Machine-learning estimates, not calculations

formula, theory, remark, work of separation [J/m²]
CrB-type TaB(001)/body-centered tetragonal In(001), estimated r²SCAN+rVV10, -, 2.36
cubic Li2Se(111)/hexagonal ZnS(10-10), estimated r²SCAN+rVV10, -, 0.45
oP10-CrB4(001)/trigonal CaMg2Bi2(0001), estimated r²SCAN+rVV10, this method failed a lab check: work of separation, 1.6
cubic YP(100)/rhombohedral CaCN2(01-12), estimated r²SCAN+rVV10, this method failed a lab check: work of separation, 0.6
cubic TiIr3(111)/rhombohedral NdAlO3(0001), estimated r²SCAN+rVV10, this method failed a lab check: work of separation, 1.65
D022 NbGa3(101)/tetragonal WSi2(110), estimated r²SCAN+rVV10, -, 3.25
hexagonal Ti(0001)/orthorhombic GeF2(100), estimated r²SCAN+rVV10, this method failed a lab check: work of separation, 2.83
Fm-3m Au(100) on Pm-3m NiAl(110), estimated r²SCAN+rVV10, -, 2.93
rhombohedral RbDyO2(10-14)/orthorhombic RbO(011), estimated r²SCAN+rVV10, -, 0.36
P-3m1 PtTe2(0001) on I-42m Ag2BaGeS4(100), estimated r²SCAN+rVV10, this method failed a lab check: work of separation, 0.35
hexagonal Nb2GaC(0001)/hexagonal GaN(11-20), estimated r²SCAN+rVV10, this method failed a lab check: work of separation, 3.23
cubic SrPd2(111)/hexagonal LaGa2(0001), estimated r²SCAN+rVV10, -, 2.04